1. Mg2NiPd in #128: ML-DFT-r2SCAN plasma frequency 5.92 eV
2. Bi2Se2S in R3m, F on S's site: ML-DFT-HSE06 (remark: further charges may be stable) transition level above valence band (+1/0) 1.10 eV
3. Ca2Rh2In in #71: ML-DFT-r2SCAN formation energy -0.56 eV per atom
4. Cu2CdSiTe3S in #8, S-site vacancy: ML-DFT-HSE06 (remark: further charges may be stable) transition level above valence band (0/-1) 1.17 eV
5. SrMg2Ag2 in #139: ML-DFT-r2SCAN bulk modulus 43.5 GPa
6. Rb3K(AlF4)4 in #11: ML-DFT-r2SCAN shear modulus 22.6 GPa
7. Ba2Mn(OH)6 in #14: ML-DD-RSH-CAM with spin-orbit coupling predicted band gap 5.97 eV
8. a-Si–Al–O–N (30 at.% Si, 6.6 at.% Al, 50.8 at.% O and 12.7 at.% N): ML-r²SCAN+rVV10 (remark: a learned potential made the glass) Young's modulus 107 GPa
9. NaAg3Se2 in #4: ML-r²SCAN+rVV10 predicted band gap 0.26 eV
10. PtSb2Te5(20-21) in #164: an ML model of the study of adsorption in HSE06+D4 (starting from r²SCAN's structures) adsorption energy of CO by HSE06+D4 -0.53 eV
11. V2Ru(001) in #136: ML-RPBE adsorption energy of O by RPBE -2.21 eV
12. Pd(001)/BAs(110) (zinc blende type): ML-r²SCAN+rVV10 (remark: this method failed a lab check) work of separation 2.88 J/m²
13. Na(110) on Re-ended ReB2(0001) (rhenium diboride structure): ML-r²SCAN+rVV10 (remark: this method failed a lab check) work of separation 1.36 J/m²
14. Ni alloyed with Rh (T = 550 K): ML-DFT-r2SCAN free energy of segregation to grain boundaries -0.25 eV
15. largely disordered Pb3Ni on amorphous ZrO2 with 7 O/nm² between them: ML-DFT-r2SCAN (remark: a learned potential made the glass) unrelaxed work of separation 2.45 J/m²
16. largely disordered Ba3Nb deposited on a-HfSiO4: ML-DFT-r2SCAN (remark: a learned potential made the glass) unrelaxed work of separation 2.89 J/m²